β′-NbRu (110) deposited on tetragonal lanthanum oxyfluoride (100)
functional: ML-r2SCAN+rVV10 with HSE06 band edges
remark: this method failed a lab check
electron barrier: 2.13 eV

silicon (111) covered by VPd₃
functional: ML-r2SCAN with HSE06 band edges
remark: this method failed a lab check
electron barrier: 0.64 eV

Co2 I3 O5 Sb3 in P1̄
functional: ML-r2SCAN+U+rVV10
hole mass: 2.05 m_e

Cs2 Te3 in Cmc2₁, C at the Te position (C_Te)
functional: ML-r2SCAN+rVV10 with HSE06 band edges
remark: further charges may be stable
transition level above valence band (0/-1): 1.24 eV

Ho1 Rh1 in C2
functional: ML-r²SCAN
bulk modulus: 110 GPa

CaB2H8 in C222
functional: ML-r²SCAN
electronic permittivity: 2.64

amorphous SiO2/HfO2 with an oxide layer of 75% Nd and 25% Ta
functional: ML-r²SCAN
remark: a learned potential made the glass; this method failed a lab check; the HfO2 is largely crystalline
threshold shift: -0.426 V

NaTl-type LiGa (100) deposited on orthorhombic MgTe₂O₅ (010)
functional: ML-r2SCAN+rVV10 with HSE06 band edges
remark: this method failed a lab check
electron barrier: 1.20 eV

Fm-3m ZrO2(111) on R-3 CrCl3(0001)
functional: ML-r2SCAN+rVV10 with HSE06 band edges
valence offset (film less substrate): 0.80 eV

amorphous YAlON (28.5 at.% Y, 16.7 at.% Al, 28.5 at.% O and 26.3 at.% N)
functional: ML-r2SCAN+rVV10
remark: a learned potential made the glass
Young's modulus: 123 GPa

Li(110) on W2C(111) (ζ-Fe2N structure)
functional: ML-r2SCAN+rVV10
remark: this method failed a lab check
work of separation: 2.49 J/m²

C2 La1 Ni1 in Amm2, neutral La vacancy (V_La), La-rich chemical potentials
functional: ML-r²SCAN
defect formation energy: 3.31 eV